# Predictions of a model fitted to DFT for known or invented materials

[ML-DFT (r2SCAN)] trigonal Ba6Cd2GeNiO22Te4 (P-3m1): bulk modulus = 128 GPa
[ML-r²SCAN+U+rVV10] monoclinic BaHAsO4·H2O (P2_1): bulk modulus = 46.6 GPa